Surrogate-model predictions

- Fm-3m Fe3Al(100) on I4/mmm MoSi2(101): ML-r2SCAN+rVV10 W_sep 4.21 J m-2
- F4̄3m BP(111)B on Fm3̄m Li₂Te(110): ML-r2SCAN+rVV10 W_sep 0.74 J m-2